Estimates, from a fitted model

Columns: ML-estimated highest zone-center phonon frequency [cm-1]; ML-estimated modulus of rigidity [gigapascals]
MnSi3PbO9 | 1122 48.9
manganese iron aluminum oxide (Mn$_{0.65}$Fe$_{0.35}$Al$_{2}$O$_{4}$) | 808 84
ZnPO$_{3}$ | 1083 39.5
Ag2Ni(SO4)2 | 1201 21.7
lead tin telluride (Pb$_{0.79}$Sn$_{0.21}$Te) [No. 225] | 37.6 23.5
zinc lanthanum iron oxide (Zn$_{2}$LaFeO$_{5}$) | 699 59
intermetallic La$_{2}$Mo | 182 17.6
TiPtO3 | 693 74